Machine-learning estimates, not calculations

[ML-r2SCAN+rVV10] Cu2SnTe3(121)/IrGe(011) stack: work of separation = 1.6 J/m²
[ML-r2SCAN+rVV10] Mo2N(001)/Mn2Au(001) stack: work of separation = 3 J/m²
[ML-r2SCAN+rVV10] ZnAl2Te4(100)/CuCrO2(1-102) stack: work of separation = 0.5 J/m²
[ML-r2SCAN+rVV10] Na3P(10-10)/Bi2Te2S(0001) stack: work of separation = 0.4 J/m²
[ML-r2SCAN+rVV10] Sm2O2S(01-11)/Si(100) stack: work of separation = 1.3 J/m²
[ML-r2SCAN+rVV10] Ti2GaN(10-11)/Mg(0001) stack: work of separation = 1.9 J/m²
[ML-r2SCAN+rVV10] W2B(101)/Ru(0001) stack: work of separation = 5.4 J/m²
[ML-r2SCAN+rVV10] LaP(100)/cubic CdSe(110) stack: work of separation = 0.8 J/m²
[ML-r2SCAN+rVV10] Ag2SiS3(001)/TeO2(101) stack: work of separation = 0.5 J/m²
[ML-r2SCAN+rVV10] Ni3Si(110)/Nb3Al2C(110) stack: work of separation = 4.8 J/m²
[ML-r2SCAN+rVV10] CuBSe2(101)/Cu2ZnSnS4(100) stack: work of separation = 1.1 J/m²
[ML-r2SCAN+rVV10] CuZn(110) on NbSi2(0001) (C40 structure) (remark: this method has passed no lab check, and failed one on pairs that react): work of separation = 3.1 J/m²